Estimates for ideal, clean interfaces

Compound & Functional & Remark & Work of separation [J m⁻²] \\
\hline
film of orthorhombic BiTi8O7 (010) on tetragonal TiAl3 (001) & ML-estimated r2SCAN+rVV10 & - & 2.2 \\
Fd-3m Bi2Ru2O7(111) on Fm-3m AcH2(111) & ML-estimated r2SCAN+rVV10 & - & 3.8 \\
interface between Rh (001) and andalusite-type Al2SiO5 (001) & ML-estimated r2SCAN+rVV10 & this method failed a lab check: a work of adhesion's change between two substrates & 1.2 \\
film of cubic SrMg (111) on tetragonal Pd4Se (100) & ML-estimated r2SCAN+rVV10 & - & 3.5 \\